According to ML-r2SCAN+rVV10, the Ta(110)/GaSe(0001) [P6₃/mmc] interface (remark: this method failed a lab check) has a work of separation of 1.67 J/m2. According to ML-r²SCAN, TiCu2Al on InP(001) has an interfacial energy of 0.53 J/m2. At the ML-r²SCAN level, the (101̄1) surface plane of Ca₂Sc₃Si in R3̄m, rhombohedral shows a specific surface energy of 0.82 J/m2. According to ML-r2SCAN+U, Sc₂MoO₆ in Cc, monoclinic has a bulk modulus of 143 GPa.